Machine-learning estimates, not calculations

Fd-3m LiZn(111) on P63/mmc SrIn2P2(0001); ML-r2SCAN+rVV10 (remark: this method failed a lab check: work of separation); W_sep 2.3 J/m2
Mg4Nb2O9(0001) [P-3c1] with a SrCaGe(100) [Pnma] overlayer; ML-r2SCAN+rVV10; W_sep 1.5 J/m2
In2O3(110) [Ia-3] with a Lu2O3(110) [Ia-3] overlayer; ML-r2SCAN+rVV10; W_sep 2.8 J/m2
MoO2(100) [P2_1/c] with a Pd4S(110) [P-42_1c] overlayer; ML-r2SCAN+rVV10; W_sep 1.7 J/m2
Ir(111) [Fm-3m] with a V3S(101) [I-42m] overlayer; ML-r2SCAN+rVV10; W_sep 4.8 J/m2
Bi2O2Te(112) [I4/mmm] with an Al(111) [Fm-3m] overlayer; ML-r2SCAN+rVV10 (remark: this method failed a lab check: work of separation); W_sep 0.9 J/m2
Sc3InN(110) [Pm-3m] with a V(110) [Im-3m] overlayer; ML-r2SCAN+rVV10; W_sep 2.4 J/m2
ZnS(110) [F-43m] with a ScN(100) [Fm-3m] overlayer; ML-r2SCAN+rVV10; W_sep 0.5 J/m2
Pd3B(010) [Pnma] with a LaRh2(111) [Fd-3m] overlayer; ML-r2SCAN+rVV10; W_sep 3.5 J/m2
P6/mmm LaZn5(10-10) on I4/mcm Mo2B(211); ML-r2SCAN+rVV10; W_sep 3.2 J/m2
ScPt(110) [Pm-3m] with a Cu(111) [Fm-3m] overlayer; ML-r2SCAN+rVV10; W_sep 2.9 J/m2
MgSb2O6(100) [P4_2/mnm] with a LaPt2(110) [Fd-3m] overlayer; ML-r2SCAN+rVV10 (remark: this method failed a lab check: work of separation); W_sep 2.6 J/m2